# ML estimates for real and hypothetical materials (not simulated directly)

triclinic Ag3La3TiTe8 (space group P-1) by ML-r²SCAN -> ∂Eg/∂p -42 meV/GPa
CaZn15S16 (space group P3m1) by ML-r2SCAN+rVV10 -> ∂Eg/∂p 51 meV/GPa
monoclinic CaZr(AsO4)2 (space group C2/m) by ML-r²SCAN -> ∂Eg/∂p 7 meV/GPa
monoclinic K2Zn3HPbBr7F6 (space group P2_1/m) by ML-r²SCAN -> ∂Eg/∂p -31 meV/GPa
monoclinic Ni2ZnWO6 (space group P2_1/c) by ML-r2SCAN+U -> ∂Eg/∂p -10 meV/GPa
cubic Tl3AlO6 (space group Ia-3) by ML-r²SCAN -> ∂Eg/∂p 17 meV/GPa
K4HfTa8SiO26 (space group P4mm) by ML-r²SCAN -> ∂Eg/∂p 19 meV/GPa
GdZnPO (space group R-3m) by ML-r²SCAN -> ∂Eg/∂p 15 meV/GPa
orthorhombic Ba2Sr7MgSnSb8 (space group Ibam) by ML-r2SCAN+rVV10 -> ∂Eg/∂p -43 meV/GPa
tetragonal Hg2Cd2BeSe5 (space group I-4m2) by ML-r2SCAN+rVV10 -> ∂Eg/∂p 37 meV/GPa
triclinic KMgSc3Ag3Mo4F24 (space group P-1) by ML-r2SCAN+U -> ∂Eg/∂p 12 meV/GPa
tetragonal MgCd4AsAuS6 (space group I-4) by ML-r2SCAN+rVV10 -> ∂Eg/∂p 31 meV/GPa